Formula, Space group, Case, Functional, Remark, Result
Ga2SnBr8, C2/c, (001) surface, ML-r2SCAN+rVV10, -, surface energy 0.12 J/m2
"largely disordered Ni₃Sr in contact with amorphous ZrO₂, with 7 O/nm² at the interface", -, -, ML-r²SCAN, a learned potential made the glass; this method failed a lab check, effective work function 3.88 eV
V, Im-3m, dilute Mn solute, ML-r²SCAN, -, heat of solution from its element -0.34 eV
orthorhombic KAuO₂ (110) surface, "Cmcm, #63", -, ML-r²SCAN, -, ionization energy 3.89 eV
Bi2MnReO6, P21/c, -, ML-r2SCAN+U, -, shear modulus 46.5 GPa
triclinic Lu₃Mg₈Al₂₁Sn₈N₄₀, "P1̄, #2", -, ML-HSE, -, predicted band gap 3.19 eV
monoclinic BaSrCaBiTe, "P2₁, #4", -, ML-r2SCAN+rVV10, without LO-TO splitting, top optical phonon 175 cm-1
"KTaTe₃/SrSnO₃, strained to Ba₀.₅Pb₀.₅TiO₃ (001)", -, -, an ML model of a dielectric-dependent hybrid + SOC, this method failed a lab check, hole barrier from the first layer into the second 0.78 eV
rhombohedral Sn₃(NO₄)F₃, "R3, #146", -, ML-HSE, -, electronic permittivity 3.23
Hg0.125Mg0.875S/GaP on GaAs(001), -, -, ML-HSE06 + SOC, this method failed a lab check, hole barrier from the first layer into the second -1.71 eV
Rh with Sn in solid solution (750 K), -, -, ML-r²SCAN, -, free energy of segregation to grain boundaries -0.53 eV
MoSi₂N₄ monolayer in contact with NbN(100), -, -, ML-r2SCAN+rVV10 with HSE06 band edges, this method failed a lab check, electron barrier -0.15 eV
Ba3Al on amorphous Al2O3, -, -, ML-r²SCAN, a learned potential made the glass, unrelaxed work of separation 2.32 J/m²
triclinic KBaPb₂Hf₂TiTaS₁₂, "P1̄, #2", -, ML-HSE, -, predicted band gap 1.43 eV
amorphous Si1O0.8N0.8 on Ga2AsP, -, -, ML-r2SCAN with hybrid band edges, a learned potential made the glass; this method failed a lab check, electron barrier 2.71 eV
Pd₂B/AlN(0001̄) metal-semiconductor junction, -, -, ML-r2SCAN with HSE06 band edges, this method failed a lab check, electron barrier 2.34 eV